| compound | space group | functional | predicted E_g [eV] |
|---|---|---|---|
| Rb2La2Ta2O9 | P4/mmm | an ML model of an optimally tuned hybrid with spin-orbit coupling | 5.20 |
| Si12H8MnAs8 | P21 | ML-DFT-HSE06 | 2.09 |
| NaW2O4F5 | C2 | ML-HSE06+D3 | 4.79 |
| Rb2In4GaH4F7 | Cm | ML-DFT-HSE06 | 2.59 |
| Ag3Pb2Cl7 | C2/c | ML-G0W0 with spin-orbit coupling | 3.97 |
| Ca2SiO4 | I-4 | ML-DFT-HSE06 | 6.06 |
| Cd2ZnSe3 | Cmc2_1 | ML-G0W0 with spin-orbit coupling | 1.95 |
| HfTa4VSe12 | Immm | ML-DFT-HSE06 | 0.00 |